Calculated results with some random noise added

| Crystal | System | Functional | Remark | Result |
|---|---|---|---|---|
| α-Al2O3 | nearest-neighbour configuration of Zn at a site normally held by Al and substitutional La on the Al site | approximate HSE06 | - | complex binding energy with E_F at the conduction band's bottom 0.23 eV |
| m-HfO2 | Al on Hf's site next to interstitial F | approximate HSE06 | Al_Hf–F_i(0) can rearrange into a lower defect; Al_Hf–F_i can rearrange into a lower defect; the host may rearrange around F_i(0); F_i can rearrange into a lower defect | binding energy (positive if they attract) (between neutral defects) 2.62 eV |